Surrogate-model predictions

Formula & Symmetry & System & Functional & Result \\
\hline
α-SnO & P4/nmm & Li substituting for Sn immediately neighbouring substitutional Na on the Sn site & ML-HSE06 & binding energy for E_F pinned at the valence band's top 0.24 eV \\
Cu2O & Pn-3m & first-neighbour pair formed by one K atom in an interstitial position and one Re atom in place of a host Cu atom & ML-HSE06 & binding energy (positive if they attract) (between neutral defects) 0.1 eV \\
wurtzite GaN & - & single C atom replacing N immediately neighbouring one F atom in an interstitial position & ML-estimated HSE06 & equilibrium binding energy at the valence band's top 3.24 eV \\
2H-WS2 & P63/mmc & vacancy on the W site beside B on the W site & estimated HSE06 & complex binding energy for total charge -2 0.6 eV \\
tetragonal rutile SnO2 & - & 1NN complex of a vacancy left by a missing Sn atom with one Ni atom in place of a host Sn atom & surrogate HSE06 & energy gain upon Ni_Sn(-2) + v_Sn(-1) → Ni_Sn–v_Sn(-3) 0.31 eV \\
HfZrO4 & Pc & Mg_Hf-Fe_i pair, an ordered alloy & estimated HSE06 & fixed-charge binding energy for Mg_Hf(-2) + Fe_i(-2) → Mg_Hf–Fe_i(-4) -0.13 eV \\
wurtzite ZnO & P63mc & hafnium replacing a zinc atom beside a Cl_O substitution & surrogate HSE06 & binding energy, neutral complex from neutral partners -1.31 eV \\
cubic Y2O3 & Ia-3 & interstitial Mn immediately neighbouring Hf occupying one Y site & ML-predicted HSE06 & binding energy (positive if they attract) (Hf_Y(+1) + Mn_i(+1) → Hf_Y–Mn_i(+2)) -0.03 eV \\
4H-SiC & - & Mg on C's site next to interstitial Ni & ML-predicted HSE06 & energy lowering upon pairing, Mg_C(0) + Ni_i(0) → Mg_C–Ni_i(0) 1.82 eV \\
β-Ga2O3 & - & nearest-neighbor pair of a Fe_i interstitial and substitutional Cl on the O sublattice & ML-estimated HSE06 & complex binding energy, Cl_O(+1) + Fe_i(0) → Cl_O–Fe_i(+1) 0.02 eV \\
Si-I & - & Cl_Si-H_i pair & surrogate HSE06 & binding energy (positive if they attract) (between neutral defects) 2.42 eV \\
HfSiO4 & I41/amd & complex of a V_Si vacancy and a vacant Si site & ML-estimated HSE06 & binding energy (positive if they attract) (v_Si(-3) + v_Si(-1) → v_Si–v_Si(-4)) 0.24 eV \\
sphalerite ZnTe & - & Se atom occupying a Te site next to a H interstitial & surrogate HSE06 & binding energy for Se_Te(0) + H_i(-1) → Se_Te–H_i(-1) 0.35 eV \\
α-Al2O3 & R-3c & nearest-neighbour configuration of substitutional C on the O site and the Sb_Al substitutional defect & surrogate HSE06 & binding energy of the pair in charge state -2 1.62 eV \\
monoclinic ZrO2 & P21/c & complex of a Sn atom occupying a Zr site and interstitial N & ML-HSE06 & stabilization energy of the pair in Sn_Zr(+1) + N_i(+3) → Sn_Zr–N_i(+4) 0.36 eV \\
zinc-blende ZnSe & F-43m & extra Mn atom between lattice sites and a single Be atom replacing Zn side by side & ML-estimated HSE06 & binding energy of the +2 complex 0.32 eV \\
zinc-blende InP & F-43m & Cl on P's site next to P on In's site & ML-predicted HSE06 & energy lowering upon pairing, Cl_P(+1) + P_In(0) → Cl_P–P_In(+1) 1.49 eV \\
zinc-blende SiGe & F-43m & nearest-neighbour pair of an interstitial N atom and P substituting for Ge, an ordered alloy & ML-predicted HSE06 & binding energy (positive if they attract) (Fermi level at the valence band's top) 0.18 eV \\
monoclinic HfO2 & - & F on O's site next to interstitial Be & estimated HSE06 & binding energy evaluated at mid-gap -0.45 eV \\
zinc-blende GaP & F-43m & nearest-neighbor pair of substitutional Cd on the Ga sublattice and Be on the Ga site & ML-predicted HSE06 & binding energy (positive if they attract) (between neutral defects) -0.29 eV \\
diamond-cubic Ge & - & first-neighbour pair formed by As occupying one Ge site and the Ag-on-Ge substitution & estimated HSE06 & stabilization energy of the pair in Ag_Ge(-2) + As_Ge(+1) → Ag_Ge–As_Ge(-1) 1.01 eV \\
α-quartz SiO2 & - & Zr in place of one Si atom beside substitutional Si on the O sublattice & ML-estimated HSE06 & fixed-charge binding energy (q = -1) 0.8 eV \\
alpha-quartz GeO2 & - & Al_Ge-Te_O complex & ML-predicted HSE06 & binding energy evaluated at the host's own trapped hole's level 3.67 eV \\
2H-MoS2 & P63/mmc & Al on Mo's site next to P on Mo's site & ML-estimated HSE06 & binding energy (positive if they attract) (between neutral defects) 0.38 eV \\